Machine-learning estimates, not calculations

{"formula": "P4/mmm K2PtCl4(201) on P-4m2 InGaAs2(100) [zincblende (110)]", "xc": "ML-r²SCAN+rVV10", "work of separation [J/m²]": 0.28}
{"formula": "W(100) [Im-3m]/BeO(11-20) [P63mc] interface", "xc": "ML-r²SCAN+rVV10", "remark": "this method failed a lab check: work of separation", "work of separation [J/m²]": 2.29}
{"formula": "RuAl(110) on top of wurtzite-type BeO(11−20)", "xc": "ML-r²SCAN+rVV10", "remark": "this method failed a lab check: a work of adhesion's change between two substrates", "work of separation [J/m²]": 1.05}
{"formula": "Pnma NiSi(001) on P-3m1 Mg3Nb6O11(11-20)", "xc": "ML-r²SCAN+rVV10", "remark": "this method failed a lab check: work of separation", "work of separation [J/m²]": 1.72}
{"formula": "Fm-3m YSb(100) on F-43m DyNiSb(100)", "xc": "ML-r²SCAN+rVV10", "remark": "this method failed a lab check: work of separation", "work of separation [J/m²]": 1.87}
{"formula": "ZrIr3(111) [Pm-3m]/Pt3Si(110) [C2/m] interface", "xc": "ML-r²SCAN+rVV10", "work of separation [J/m²]": 4.7}
{"formula": "Co2MnSi(110) [Fm-3m]/NbTe4(100) [P4/mcc] interface", "xc": "ML-r²SCAN+rVV10", "work of separation [J/m²]": 1.41}
{"formula": "P-3m1 CaMg2As2(10-11) on P63/mmc BaAgP(0001)", "xc": "ML-r²SCAN+rVV10", "work of separation [J/m²]": 0.72}
{"formula": "Mg(10-10) [P63/mmc]/SiS2(100) [Ibam] interface", "xc": "ML-r²SCAN+rVV10", "remark": "this method failed a lab check: work of separation", "work of separation [J/m²]": 0.19}
{"formula": "Pd(100) [Fm-3m]/Li3As(0001) [P63/mmc] interface", "xc": "ML-r²SCAN+rVV10", "remark": "this method failed a lab check: work of separation", "work of separation [J/m²]": 1.96}
{"formula": "Ia-3 La2O3(110) on Fddd RuGa2(111)", "xc": "ML-r²SCAN+rVV10", "work of separation [J/m²]": 1.32}
{"formula": "CaAg(111) [Cmcm]/YPt3(110) [Pm-3m] interface", "xc": "ML-r²SCAN+rVV10", "work of separation [J/m²]": 3.31}